Surrogate-model predictions

When Cmcm Hf3AlN(001) on I-4 Ti3Ge(101) is calculated with ML-predicted r2SCAN+rVV10, the ideal work of separation is 3.72 J m-2.